Mg$_3$InSn$_3$ (space group C2/m) by ML-r2SCAN → Young's modulus E 26.4 GPa
V$_6$RhPt (space group P4/mmm) by ML-r2SCAN → Young's modulus E 273 GPa
Si$_2$As$_9$PRh$_{12}$ (space group Pm$\bar{3}$m) by ML-r2SCAN → Young's modulus E 135 GPa
Hg$_2$Fe$_3$Sb$_3$Te$_2$ (space group C2) by ML-r2SCAN+rVV10 → Young's modulus E 53 GPa
SrCoIn5 (space group P4/mmm) by ML-r2SCAN → Young's modulus E 83 GPa
Pu$_4$Sb$_3$S (space group R$\bar{3}$m) by ML-r2SCAN+rVV10 → Young's modulus E 91 GPa
Mn6FeO7 (space group R-3) by ML-r2SCAN+U → Young's modulus E 161 GPa
KRb₂As (space group #225) by ML-r2SCAN → Young's modulus E 23.3 GPa